Machine-learning estimates, not calculations

| Formula | Functional | Remark | Work of separation [J/m²] |
|---|---|---|---|
| CuCl (110) [F-43m] on K2PtCl6 (110) [Fm-3m] | ML-predicted r2SCAN+rVV10 | - | 0.23 |
| Co2MnSi (110) [Fm-3m] on BaMoO3 (100) [Pm-3m] | ML-predicted r2SCAN+rVV10 | - | 2.11 |
| CuS2 (100) [Pa-3] on BN (100) [F-43m] | ML-predicted r2SCAN+rVV10 | this method failed a lab check: work of separation | 1.32 |
| Cu3Ge (001) [Pmmn] on TmMg (100) [Pm-3m] | ML-predicted r2SCAN+rVV10 | - | 2.88 |